Q: What does ML-r2SCAN+rVV10 give for Zr2AsTe2 (space group R-3m)?
A: The shear modulus is 27.1 GPa.

Task: estimate the ML-r2SCAN with HSE06 band edges result for a Cl_O center in BaSi2O5 (space group Cmce) (growth conditions most conducive to defect formation) (remark: further charges may be stable).
Answer: formation energy with Fermi level in mid gap 2.37 eV

Q: What does ML-r²SCAN give for Rh6IrPd(111) surface (space group P4/mmm)?
A: The work function is 4.90 eV.

Q: What does ML-r2SCAN+rVV10 with HSE06 band edges give for cubic BP (110) grown on fluorite ThO2 (111)?
A: The valence offset (film less substrate) is 2.96 eV.